Machine-learning estimates, not calculations

With ML-HSE06, we obtain for substitutional Ag on the Ge site directly beside Li occupying one Ge site in rutile GeO2 a binding energy (positive if they attract) (Ag_Ge(-1) + Li_Ge(-1) → Ag_Ge–Li_Ge(-2)) of 1.16 eV.
With ML-estimated HSE06, we obtain for Al on B's site next to In on B's site in h-BN (P63/mmc) a stabilization energy of the pair in Al_B(0) + In_B(0) → Al_B–In_B(0) of 0.05 eV.
With ML-estimated HSE06, we obtain for the Ag_Ga-Cu_Ga complex in hexagonal GaN a binding energy for all-neutral constituents of 0.58 eV.
Calculations on a single Sr atom replacing Zr as a nearest neighbour of Ta at a site normally held by Zr in monoclinic ZrO2 with ML-HSE06 yield a pair binding energy (Sr_Zr(0) + Ta_Zr(+1) + h⁺ → Sr_Zr–Ta_Zr(+2)) of 0.38 eV.
Calculations on Cl at a site normally held by C directly beside Sb occupying one Si site in 4H-SiC (P63mc) with ML-estimated HSE06 yield a complex binding energy, Cl_C(-1) + Sb_Si(+1) + e⁻ → Cl_C–Sb_Si(-1) of 1.16 eV.
Calculations on the Na-on-Al substitution immediately neighbouring the Al monovacancy in sapphire (Al2O3) with estimated HSE06 yield a binding energy, neutral complex from neutral partners of 2.16 eV.
With surrogate HSE06, we obtain for S replacing an O atom next to Se in place of one O atom in monoclinic Ga2O3 a pair binding energy (S_O(+2) + Se_O(+2) → S_O–Se_O(+4)) of -0.14 eV.
Calculations on an extra, interstitial C atom next to a K atom at an interstitial site in monoclinic HfO2 (P21/c) with estimated HSE06 yield a pair binding energy for a Fermi level at the conduction band's bottom of 1.27 eV.
Calculations on the Ta_Hf-W_Hf pair in HfZrO4 (Pc) (an ordered alloy) with ML-HSE06 yield a binding energy of the pair in charge state +1 of 0.14 eV.
With ML-HSE06, we obtain for a complex of oxygen on the nitrogen site and a sodium atom at an interstitial site in wurtzite AlN (P63mc) a pair binding energy at total charge +2 of -0.67 eV.
With ML-HSE06, we obtain for H at an interstitial site adjacent to an interstitial Cr atom in diamond-cubic Ge a binding energy with pair and constituents neutral of 1.92 eV.
With ML-predicted HSE06, we obtain for K at an interstitial site and a single Al atom replacing In on neighbouring sites in cubic InP (F-43m) a neutral-state association energy of 0.01 eV.
Calculations on a Fe_i interstitial beside O in place of one Si atom in silicon with surrogate HSE06 yield a binding energy of the neutral pair of 1.6 eV.
With surrogate HSE06, we obtain for interstitial iron beside phosphorus substituting for silicon in β-Si3N4 (P63/m) a binding energy of the complex formed via P_Si(-2) + Fe_i(0) → P_Si–Fe_i(-2) of 2.33 eV.
Calculations on Li at a site normally held by B and the La-on-B substitution on neighbouring sites in cubic BAs (F-43m) with estimated HSE06 yield a binding energy (attraction positive) for La_B(0) + Li_B(-1) → La_B–Li_B(-1) of 0.55 eV.
Calculations on vanadium in an interstitial position paired with a Ga vacancy in cubic GaP with estimated HSE yield an association energy (neutral defects, positive means attraction) of 3.95 eV.
Calculations on a single Ga atom replacing Mo and a single Fe atom replacing Mo on neighbouring sites in bulk 2H-MoS2 with ML-HSE06 yield an energy released by the reaction Fe_Mo(0) + Ga_Mo(-3) → Fe_Mo–Ga_Mo(-3) of -0.19 eV.
Calculations on an extra Cu atom between lattice sites immediately neighbouring a single Cr interstitial in wurtzite ZnO with ML-predicted HSE06 yield a binding energy (positive if they attract) (Cr_i(+3) + Cu_i(+2) → Cr_i–Cu_i(+5)) of -1.74 eV.
With estimated HSE06, we obtain for a B_Si substitution next to Sb at a Ge site in zinc-blende SiGe (F-43m) (an ordered alloy) a binding energy (Fermi level at mid-gap) of 0.51 eV.
Calculations on the F_i-N_i complex in hafnon (HfSiO4) with estimated HSE06 yield a stabilization energy of the pair in F_i(0) + N_i(+3) → F_i–N_i(+3) of 1.17 eV.
Calculations on the nearest-neighbour configuration of Cd at a site normally held by Ca and the Zr-on-Ca substitution in CaF2 (Fm-3m) with ML-HSE06 yield a charge-conserving binding energy for Cd_Ca(-1) + Zr_Ca(0) → Cd_Ca–Zr_Ca(-1) of 0.99 eV.
With ML-predicted HSE06, we obtain for substitutional Al on the C sublattice next to Ti on the C site in diamond a binding energy of the complex formed via Al_C(+1) + Ti_C(+1) → Al_C–Ti_C(+2) of 2.85 eV.
Calculations on the Lu_Ga substitutional defect directly beside a single Sc atom replacing Ga in zinc-blende GaAs (F-43m) with ML-estimated HSE06 yield a complex binding energy, Lu_Ga(0) + Sc_Ga(0) → Lu_Ga–Sc_Ga(0) of -0.02 eV.